These calculated values have been blurred a little, so none is exact.

Within approximate HSE06, the transition level below conduction band (0/-1) for a Ti–Cl defect pair (Ti<sub>Si</sub>–Cl<sub>C</sub>) in 4H-CSi (P6<sub>3</sub>mc) comes to 0.3 eV.
For reference, the approximate r²SCAN migration barrier (in all three dimensions) for H<sub>i</sub> diffusion in tetragonal O<sub>3</sub>SrTi (q = +1) is about 0.3 eV.
For the conduction offset (film less substrate) for Cmc21 Mg2PN3(100) on P42/mnm NiF2(101), the approximate r²SCAN+rVV10 with HSE06 band edges value is about 0.6 eV.
For Fm-3m HfO2(110) on Ia-3 Lu2O3(110), we find the approximate r²SCAN+rVV10 with HSE06 band edges conduction offset (film less substrate) to be 0.12 eV.
The approximate r²SCAN (Ansatz, relaxing) segregation energy per defect for a (10-11) GB in Ru with S substituting for Ru at the site of small Voronoi volume is -1.3 eV.
